# Values estimated by a neural network (not first-principles results)

Crystal & Space group & Theory & Remark & Predicted band gap [eV] \\
\hline
AgPm & Cmcm & ML-r²SCAN & 4f levels left out & 0.00 \\
AuRhBaSb2 & P4/nmm & ML-PBEsol & - & 0.00 \\
ZnRuCoY2 & Imm2 & ML-r²SCAN & - & 0.00 \\
SnPtMnLi & F-43m & ML-r²SCAN & - & 0.00 \\
Ta6NbW5 & Immm & ML-r²SCAN & - & 0.00 \\
LiSr2AsTe & P63/mmc & ML-r2SCAN+rVV10 & - & 1.67 \\
In4Si6GeSb4 & Cmmm & ML-r2SCAN+rVV10 & - & 0.00 \\
La4ScBi17As7 & I4/mmm & ML-r2SCAN+rVV10 & - & 0.00 \\
Li14Tb3Pt3I19 & Aem2 & ML-r²SCAN & 4f levels left out & 0.93 \\
H2S & Pbcm & ML-r2SCAN+rVV10 & - & 4.66 \\
Ga13Cu4Ca3 & Pm-3n & ML-r²SCAN & - & 0.00 \\
Cr7Ba8TlF40 & P1 & ML-r2SCAN+U & - & 2.76 \\